Estimates only: a machine-learned model predicted what each named method would give, and no value below is a calculation or measurement. Some random noise has been added.

Using ML-estimated r2SCAN+rVV10, we find that the relaxed work of separation (impurity left on the energetically preferred surface) for the Mg(0001)/CrB-type YSi(010) boundary decorated with 4.1e14 O atoms per square centimetre (remark: this method has passed no lab check, and failed one on pairs that react) is about 1.5 J/m2.
What does ML-estimated r2SCAN give for the film-substrate work of separation (including relaxation, with the impurity remaining on the surface where it is more stable) of S-ended 211 MAX-type Ti2SC(0001) covered first with O at a coverage of 2/3 ML and then with Pt3Sn(111) (remark: not checked against measurements)? 0.01 J/m2.
In this work, the interfacial work of separation (both surfaces relaxed, impurity retained by the one that binds it more strongly) for ZrC(001) (rock salt structure) coated with In(101), with a sheet density of 5.4e14 N atoms per cm² at the boundary (remark: this method has passed no lab check, and failed one on pairs that react) at the ML-estimated r2SCAN+rVV10 level is about 1.1 J/m2.
The short answer is that the ML-estimated r2SCAN+rVV10 relaxed adhesion energy (work per area to split the interface, minimized over which surface keeps the impurity) for Sn(100) on Ti-ended Mn5Si3-type Ti5Si3(0001) with 9.1 atoms/nm² of S between them (remark: this method has passed no lab check, and failed one on pairs that react) is 0.3 J/m2.
We report the ML-estimated r2SCAN relaxed work of adhesion for Ce(111)/Sr-ended SrHfO3(101) (orthorhombic perovskite structure) with C at 8.3 atoms per nm² between film and substrate (remark: not checked against measurements) as 1.31 J/m2.
In the ML-estimated r2SCAN+rVV10 description of the Au(111)/Ta-ended ε-Fe2N-type Ta2N(0001) boundary decorated with a sheet density of 4.1e14 H atoms per cm² (remark: this method has passed no lab check, and failed one on pairs that react), the interfacial work of separation (both surfaces relaxed, impurity retained by the one that binds it more strongly) is about 3.22 J/m2.
In the ML-estimated r2SCAN+rVV10 description of Pd(111) deposited over 1/2 ML of O on TiN(110) (rock salt structure) (remark: this method has passed no lab check, and failed one on pairs that react), the film-substrate work of separation (including relaxation, with the impurity remaining on the surface where it is more stable) is 1.1 J/m².
The ML-estimated r2SCAN impurity-modified work of separation for the Ni(111)-on-Y2SiO5(-111) (X2 oxyorthosilicate structure) interface carrying O at 0.44 monolayer coverage (remark: not checked against measurements) is 0.9 J/m2.
At the ML-estimated r2SCAN+rVV10 level, the relaxed work of adhesion for W(110)/rock salt-type MgO(110) with 1.3e15 atoms/cm² of F between film and substrate (remark: this method failed a lab check: a work of adhesion's change between two substrates) is 1.5 J/m2.
Note on an overlayer of CoAl(110) on TaN(11-20) (ε-TaN structure) with S impurities at 2.6e14 cm⁻² at the buried interface (remark: not checked against measurements): relaxed adhesion energy (work per area to split the interface, minimized over which surface keeps the impurity) with ML-estimated r2SCAN is about 0.6 J/m².
The predicted relaxed separation energy per unit area for MgO(001) (rock salt structure) coated with W(110), with N at a dose of 1.1e15 cm^-2 at the boundary (remark: this method failed a lab check: a work of adhesion's change between two substrates), using ML-estimated r2SCAN+rVV10, is 0.88 J/m².
For TiN(110) (rock salt structure) covered first with 9.1 N atoms per square nanometre and then with Ta(110) (remark: this method has passed no lab check, and failed one on pairs that react), ML-estimated r2SCAN+rVV10 gives the relaxed separation work as 2.2 J/m².
